Neural-network predictions for real and hypothetical materials.

ML-r2SCAN with HSE06's shift run on melt-quenched amorphous La₀.₅₁Al₀.₃₄Zr₀.₁₅OxNy (N/(N+O) = 0.47) (remark: a learned potential made the glass; this method failed a lab check) finished: index of refraction at 633 nm = 2.284
ML-r²SCAN run on orthorhombic Sr₂CoPdIn₄ in Amm2 finished: lowest unscreened intraband plasma energy over electric-field directions = 2.74 eV
ML-r²SCAN run on cubic TaFeIrAl in F4̄3m finished: dielectric loss factor ε″ at 633 nm wavelength = 16.2
ML-r²SCAN run on cubic HfNi₂Zn in Fm3̄m finished: absorptive part of the interband relative permittivity at 0.75 eV = 41.2
ML-r²SCAN run on cubic Mg₃Zr₂Al₁₈ in Fd3̄m finished: stiffness coefficient c11 = 154 GPa
ML-r2SCAN+rVV10 run on rhombohedral ordered Sr₀.₅Ca₀.₅Te₀.₅Se₀.₅ in R3m, evaluated at temperature T = 300 K finished: median group velocity of heat-carrying phonons = 1.98 km s⁻¹
ML-r2SCAN with HSE06 band edges run on AgZn/GaN(101̄0) stack (remark: this method failed a lab check) finished: p-type SBH = 1.92 eV
ML-r2SCAN shifted to the HSE06 gap + spin-orbit coupling run on trigonal RbKPtF₆ in P312 finished: photon energy hν at the 1 per micron onset of direct absorption = 5.37 eV